ML estimates (not simulated directly):

Compound	Symmetry	Method	Intrinsic resistivity at 300 K [uOhm cm]
CeFe4Co	P-6m2	ML-DFT-r2SCAN	34
Nb2In8IrPt	R-3m	ML-DFT-r2SCAN	47
Fe2Pd4Cu3	C2/m	ML-DFT-r2SCAN	6
FeGa2Sn	Pnma, #62	ML-DFT-PBEsol	79